# Estimates from a network trained on simulations (not calculations)

[ML-HSE06 + spin-orbit coupling] Zn0.25Cd0.75S0.3125Te0.6875/InAlAs (In fraction 0.75) heterojunction, (001) orientation, at the in-plane lattice constant of In0.125Al0.875Sb (remark: this method failed a lab check): CBM of In0.75Al0.25As relative to Zn0.25Cd0.75S0.3125Te0.6875 = -0.44 eV
[ML-HSE06 + spin-orbit coupling] CdMgTe (Cd fraction 0.1875)/CdMgTe (Cd fraction 0.8125) heterojunction, (001) orientation, at the in-plane lattice constant of ZnTe (remark: this method failed a lab check): CBM of Cd0.8125Mg0.1875Te relative to Cd0.1875Mg0.8125Te = -0.57 eV